Machine-learning estimates, not calculations

[ML-predicted r2SCAN] polar orthorhombic HfO2, C interstitial in the +2 charge state: rate-limiting migration barrier = 1.11 eV
[surrogate HSE06] zinc-blende GaSb, C_Sb-P_Sb complex: binding energy (positive if they attract) (between neutral defects) = -0.16 eV
[ML-predicted HSE06] zinc-blende AlAs (F-43m), single La atom replacing Al and a single C interstitial side by side (remark: shallow levels aren't counted): +2/+1 thermodynamic level (from VBM) = 0.32 eV
[ML-estimated HSE06] hexagonal BN, one Cu atom in an interstitial position in the first coordination shell of Mn occupying one B site (remark: shallow levels aren't counted): transition level above valence band (+2/+1) = 0.33 eV
[ML-HSE06 hybrid DFT] quartz (SiO2) (P3221, No. 154), substitutional Al on the Si site neighboring an interstitial vanadium atom (remark: shallow levels aren't counted): charge-state transition level (+1/0) referenced to the VBM = 4.5 eV
[surrogate HSE06] rock-salt MgO, O on the Mg sublattice in the first coordination shell of a single Ca atom replacing Mg (remark: shallow levels aren't counted): transition level above valence band (+2/+1) = 1.98 eV
[ML-estimated HSE06] bromellite (BeO), 1NN complex of substitutional Cu on the Be site with the Sc-on-Be substitution: binding energy, neutral complex from neutral partners = 5.04 eV
[estimated HSE06] zinc-blende GaP, Be substituting for Ga as a nearest neighbour of Si occupying one Ga site: complex binding energy with E_F at the valence band's top = 0.34 eV
[ML-HSE06] Hf0.5Zr0.5O2 in hafnia's polar orthorhombic form, with Hf and Zr in alternate (001) planes, W on the Hf sublattice in the first coordination shell of the Sr-on-Hf substitution (remark: shallow levels aren't counted): 0/-1 thermodynamic level (from VBM) = 3.45 eV
[ML-predicted HSE06] litharge-type SnO, Re substituting for Sn in the first coordination shell of the Cd_Sn substitutional defect: binding energy (positive if they attract) (Cd_Sn(0) + Re_Sn(+1) → Cd_Sn–Re_Sn(+1)) = 1.21 eV
[ML-estimated HSE06] zinc-blende SiGe, interstitial Li directly beside a single As atom replacing Si, an ordered alloy (remark: shallow levels aren't counted): thermodynamic charge transition level (+2/0) from the valence band = 0.84 eV
[ML-predicted HSE06] wurtzite AlN, As-on-Al substitution adjacent to Ti occupying one Al site (remark: shallow levels aren't counted): CBM-referenced depth of ε(-1/-2) = 0.67 eV
[ML-r2SCAN] Mo (Im-3m), vacancy-mediated Fe_Mo (V_Mo partner), bcc: migration barrier = 1.42 eV
[estimated r2SCAN] Y2O3, +5 state of interstitially diffusing P, bixbyite: long-range migration barrier = 2.75 eV
[ML-estimated r2SCAN] Sc2O3 (Ia-3), Co migration by the interstitial mechanism, bixbyite, charge +2: migration barrier = 1.3 eV
[ML-predicted HSE06] hexagonal La2O3 (P-3m1), Mg on La's site next to a vacancy of La (remark: shallow levels aren't counted): ε(-1/-2) referenced to the valence band edge = 1.21 eV
[surrogate HSE06] θ-Al2O3, As on O's site next to Y on Al's site: association energy for As_O(+3) + Y_Al(0) → As_O–Y_Al(+3) = 0.78 eV
[surrogate HSE06] 3C-SiC, Al substituting for Si and the Ni_C substitutional defect side by side: binding energy (positive if they attract) (between neutral defects) = 1.96 eV
[ML-predicted r2SCAN] ZnS, Si on interstitial sites in charge state +4, zinc-blende: migration barrier = 2.04 eV
[estimated DFT-HSE06] diamond cubic elemental silicon, defect pair of an interstitial vanadium atom and Ag at a substitutional site: binding energy (> 0 is attractive) for Ag_Si^{1-} + vanadium_i^{1+} -> (Ag_Si–vanadium_i)^{0} = 1.85 eV
[ML-estimated HSE06] β-Ga2O3, Hf on Ga's site next to Re on Ga's site (remark: shallow levels aren't counted): position of the +3/+2 level above the VBM = 2.13 eV
[estimated HSE06] GaAs (F-43m), Cl migration by the vacancy mechanism, zinc-blende, on As's site, paired with a vacancy of As, charge +3: migration barrier = 2.37 eV
[surrogate HSE06] tungstenite (WS2) (P63/mmc), Hf on W's site next to Zr on W's site: charge-conserving binding energy for Hf_W(-1) + Zr_W(-1) → Hf_W–Zr_W(-2) = -0.03 eV
[ML-HSE06] bixbyite In2O3, Al occupying one In site paired with the Ta-on-In substitution at nearest-neighbour distance: charge-neutral pair binding energy = 0.11 eV